| crystal | symmetry | system | theory | result |
|---|---|---|---|---|
| tetragonal MnRuNiSn | #131 | (100) surface | ML-RPBE | O adsorption energy (RPBE) -0.2 eV |
| cubic Hf4Ir7Ge6 | #229 | - | ML-r²SCAN | ω_p 2.1 eV |